These calculated values have been blurred a little, so none is exact.

Turning to a Σ3(111) grain boundary in Mo with O in hole 1, in a 2-fold cell, the approximate LDA (VASP, on a learned potential's structure, mesh ang: 32) E_seg per defect amounts to about -2.56 eV.
Question: For substitutional W on the Hf site in monoclinic hafnium oxide (P21/c) (remark: some electrons of W_Hf(-3) may be the host's own), what is the ε(1-/3-) − E_v in approximate r2SCAN meta-GGA? Answer: 5.22 eV.
For Cu migration by the interstitial mechanism in BeO (P63mc, wurtzite, charge +1), the approximate r2SCAN meta-GGA E_mig within the (0 0 1) plane is 0.4 eV.
Entry for H in an interstitial position complexed with substitutional Y on the Ge site in α-quartz germanium dioxide (P3121) (remark: Y_Ge can rearrange into a lower defect; the host may rearrange around H_i(-1)): approximate HSE06 hybrid DFT E_bind (isolated defects minus complex) for n-type limit, E_F = E_c = about -0.28 eV.
The E_mig within the (0 0 1) plane that approximate r2SCAN meta-GGA assigns to Hf interstitial migration in bulk 2H-tungsten disulfide (P63/mmc, neutral) (remark: In r2SCAN a form with the displaced host atom further from the guest, or the host further rearranged, lies up to 0.2 eV below the lowest compact form; If the spin changes on the way, to 2 unpaired electrons, the barrier in r2SCAN could be as low as 0.64 eV; If the spin changes on the way, to 2 unpaired electrons, the barrier in HSE06 could be as low as 0.69 eV) is 0.96 eV.
Here the conduction band discontinuity ΔE_c (positive if higher in BaBiO3) for monoclinic BaBiO3(111)/tetragonal CuAlTe2(110) is given by approximate r²SCAN+rVV10 with HSE06 band edges as about -2.0 eV.
Our approximate r2SCAN meta-GGA estimate of the E_mig for 3D diffusion for Cl migration by the interstitial mechanism in ZnSe (F-43m, zinc-blende, charge +1) is about 0.58 eV.
The approximate r2SCAN meta-GGA number for the E_bind (isolated defects minus complex) for N_O^{3+} + H_i^{1+} -> (N_O-H_i)^{4+} of H in an interstitial position complexed with substitutional N on the O site in c-indium oxide (remark: N_O–H_i(+4) may not be converged) is -0.62 eV.
As for V_Ga-mediated In_Ga diffusion in wurtzite gallium nitride (P63mc, -3 charge state), the maximum saddle-point energy of jumps in which the solute moves with approximate r2SCAN meta-GGA comes out at 1.51 eV.
Applied to substitutional Y on the Al site complexed with substitutional Ca on the Al site in wurtzite aluminum nitride, approximate HSE06 hybrid DFT gives the E_bind (isolated defects minus complex) for neutral defects as 0.59 eV.
The entry for P on C's site next to Si on C's site in C (Fd-3m) records the approximate HSE06 hybrid DFT E_bind (isolated defects minus complex) for neutral defects as -2.0 eV.
The approximate r2SCAN meta-GGA number for the unrelaxed work of adhesion of a-HfO2 with a crystalline HfTiN2 metal gate, interfacial oxygen 2 nm⁻² (remark: a learned potential made the glass) is about 4.44 J m⁻².
Within the approximate r2SCAN meta-GGA approximation, the metastable ε(2+/1+) − E_v for substitutional S on the O site complexed with substitutional Ge on the Si site in α-quartz silica (P3221) takes the value -0.9 eV.
Going by approximate HSE06 hybrid DFT, the migration barrier E_m in the [0 1 0] direction for Ge interstitial migration in β-gallium oxide (C2/m, +2 charge state) should be about 0.63 eV.
